Approximate values from a learned model for known or invented materials (not first-principles results):

amorphous Ni76La15Ba9 oxide by ML-r²SCAN with HSE06's shift (remark: a learned potential made the glass; this method failed a lab check) → refractive index at 633 nm 2.039
amorphous La0.51Y0.49O1.27N0.16 by ML-r²SCAN with HSE06's shift (remark: a learned potential made the glass; this method failed a lab check) → refractive index at 633 nm 2.130
amorphous Ti75Mo25 oxynitride with 44% N by ML-r²SCAN with HSE06's shift (remark: a learned potential made the glass; this method failed a lab check) → refractive index at 633 nm 2.72
amorphous ZnO–Ta2O5 (79.5 mol% ZnO, 20.5 mol% Ta2O5) by ML-r²SCAN with HSE06's shift (remark: a learned potential made the glass; this method failed a lab check) → refractive index at 633 nm 2.039
amorphous Al2O3–HfO2–ZrO2–SiO2 (44.9 mol% Al2O3, 29 mol% HfO2, 21.7 mol% ZrO2, 4.3 mol% SiO2) by ML-r²SCAN with HSE06's shift (remark: a learned potential made the glass; this method failed a lab check) → refractive index at 633 nm 1.858
amorphous Si0.92Na0.08O0.79N0.73 by ML-r²SCAN with HSE06's shift (remark: a learned potential made the glass; this method failed a lab check) → refractive index at 633 nm 1.739
amorphous Ni75Sr13Nb12 oxynitride with 45% N by ML-r²SCAN with HSE06's shift (remark: a learned potential made the glass; this method failed a lab check) → refractive index at 633 nm 2.237
amorphous ZrO2–La2O3–MgO–SrO (50 mol% ZrO2, 25 mol% La2O3, 12.5 mol% MgO, 12.5 mol% SrO) by ML-r²SCAN with HSE06's shift (remark: a learned potential made the glass; this method failed a lab check) → refractive index at 633 nm 2.053
amorphous Ba39Sn23Nb20Ga18 oxide by ML-r²SCAN with HSE06's shift (remark: a learned potential made the glass; this method failed a lab check) → refractive index at 633 nm 1.912
amorphous BaO–Ta2O5–SiO2 (74.3 mol% BaO, 9.3 mol% Ta2O5, 16.4 mol% SiO2) by ML-r²SCAN with HSE06's shift (remark: a learned potential made the glass; this method failed a lab check) → refractive index at 633 nm 1.866
amorphous La2O3–SnO2–Ga2O3 (37.1 mol% La2O3, 48.5 mol% SnO2, 14.4 mol% Ga2O3) by ML-r²SCAN with HSE06's shift (remark: a learned potential made the glass; this method failed a lab check) → refractive index at 633 nm 2.028
amorphous Si50Al50 oxynitride with 59% N by ML-r²SCAN with HSE06's shift (remark: a learned potential made the glass; this method failed a lab check) → refractive index at 633 nm 1.882